Estimates for ideal, clean interfaces

[ML-estimated r²SCAN+rVV10] Ti (10-11) (P6_3/mmc)/HfO2 (101) (P4_2/nmc) interface (remark: this method failed a lab check: work of separation): work of separation per unit area = 2.6 J m⁻²
[ML-estimated r²SCAN+rVV10] Fm-3m Co2FeSi(111) on Fd-3m Ge(110) (remark: this method failed a lab check: work of separation): work of separation per unit area = 3.6 J m⁻²
[ML-estimated r²SCAN+rVV10] Ag2GeS3 (010) (Cmc2_1)/LiAlGe (110) (F-43m) interface: work of separation per unit area = 1 J m⁻²
[ML-estimated r²SCAN+rVV10] I41md NbAs(001) on I4/mcm TlInTe2(110) (remark: this method failed a lab check: work of separation): work of separation per unit area = 2.4 J m⁻²
[ML-estimated r²SCAN+rVV10] PdCoO2 (01-15) (R-3m)/MgI2 (0001) (P-3m1) interface (remark: this method failed a lab check: work of separation): work of separation per unit area = 0.7 J m⁻²
[ML-estimated r²SCAN+rVV10] CuZn (110)/ZrSiO4 (101) (zircon type) (remark: this method failed a lab check: a work of adhesion's change between two substrates): interface separation energy = 1.2 J m⁻²
[ML-estimated r²SCAN+rVV10] P63/mmc MnSb(10-11) on I-42d AgGaSe2(110) (remark: this method failed a lab check: work of separation): work of separation per unit area = 1 J m⁻²
[ML-estimated r²SCAN+rVV10] Sn (110) (I4_1/amd)/V3B2 (100) (P4/mbm) interface: work of separation per unit area = 3.1 J m⁻²
[ML-estimated r²SCAN+rVV10] FeAl6 (100) (Cmcm)/BaBiO3 (010) (C2/m) interface (remark: this method failed a lab check: work of separation): work of separation per unit area = 3.2 J m⁻²
[ML-estimated r²SCAN+rVV10] SiO2 (10-11) (P3_221)/GeTe (110) (Fm-3m) interface: work of separation per unit area = 1.3 J m⁻²
[ML-estimated r²SCAN+rVV10] Ru (0001) (P6_3/mmc)/Pd2Si (11-21) (P-62m) interface: work of separation per unit area = 4.3 J m⁻²
[ML-estimated r²SCAN+rVV10] PdHg (111) (P4/mmm)/Na (110) (Im-3m) interface: work of separation per unit area = 1.5 J m⁻²
[ML-estimated r²SCAN+rVV10] Pnma LaLuO3(001) on F-43m LiZnN(110): work of separation per unit area = 1.9 J m⁻²
[ML-estimated r²SCAN+rVV10] Ba3P4 (010) (Fdd2)/LaAsTe (001) (Pnma) interface: work of separation per unit area = 0.9 J m⁻²
[ML-estimated r²SCAN+rVV10] AgCuS (100) (Cmcm)/KDyS2 (0001) (R-3m) interface: work of separation per unit area = 0.5 J m⁻²
[ML-estimated r²SCAN+rVV10] Ce (111)/CaO (110) (rock salt type) (remark: this method failed a lab check: a work of adhesion's change between two substrates): interface separation energy = 1.8 J m⁻²
[ML-estimated r²SCAN+rVV10] Au2O3 (100) (Fdd2)/Tm2O2S (0001) (P-3m1) interface: work of separation per unit area = 1.5 J m⁻²
[ML-estimated r²SCAN+rVV10] Pd3Sn (110) (Pm-3m)/Ta (110) (Im-3m) interface: work of separation per unit area = 4.4 J m⁻²
[ML-estimated r²SCAN+rVV10] MoO2 (101) (P4_2/mnm)/Hf3Te2 (001) (I4/mmm) interface: work of separation per unit area = 0.6 J m⁻²
[ML-estimated r²SCAN+rVV10] Ac (111) (Fm-3m)/Sb2Te (0001) (P-3m1) interface: work of separation per unit area = 1.3 J m⁻²
[ML-estimated r²SCAN+rVV10] P6/mmm YCu5(0001) on Fm-3m CoSi2(111): work of separation per unit area = 3.2 J m⁻²
[ML-estimated r²SCAN+rVV10] Al (001)/Y2Si2O7 (111) (thortveitite type) (remark: this method failed a lab check: a work of adhesion's change between two substrates): interface separation energy = 0.9 J m⁻²
[ML-estimated r²SCAN+rVV10] InPS4 (100) (I-4)/GaN (10-10) (P6_3mc) interface: work of separation per unit area = 0.6 J m⁻²
[ML-estimated r²SCAN+rVV10] LiZn (110) (Fd-3m)/Na (111) (Im-3m) interface: work of separation per unit area = 0.9 J m⁻²
[ML-estimated r²SCAN+rVV10] Mg (10-10) (P6_3/mmc)/FeSi2 (110) (Cmce) interface (remark: this method failed a lab check: work of separation): work of separation per unit area = 2 J m⁻²
[ML-estimated r²SCAN+rVV10] Ce (111)/TiAl-terminated Ti3AlN (001) (antiperovskite type) (remark: this method has passed no lab check, and failed one on pairs that react): interface separation energy = 2.5 J m⁻²
[ML-estimated r²SCAN+rVV10] Fe3Al2Si4 (010) (Cmcm)/Mg2Si (110) (Fm-3m) interface (remark: this method failed a lab check: work of separation): work of separation per unit area = 1.9 J m⁻²
[ML-estimated r²SCAN+rVV10] LaZn5 (0001) (P6/mmm)/Ti6Ge5 (110) (Ibam) interface: work of separation per unit area = 2.8 J m⁻²
[ML-estimated r²SCAN+rVV10] Ti6O (0001) (P-31c)/TlAgTe (001) (Pnma) interface (remark: this method failed a lab check: work of separation): work of separation per unit area = 2 J m⁻²
[ML-estimated r²SCAN+rVV10] CoCr2O4 (111) (Fd-3m)/SrF2 (110) (Fm-3m) interface: work of separation per unit area = 1.1 J m⁻²
[ML-estimated r²SCAN+rVV10] P-6m2 MoC(10-10) on I4/mcm CuAl2(110): work of separation per unit area = 3.6 J m⁻²
[ML-estimated r²SCAN+rVV10] I41/a BaWO4(001) on R-3m Ba2NF(10-14): work of separation per unit area = 0.7 J m⁻²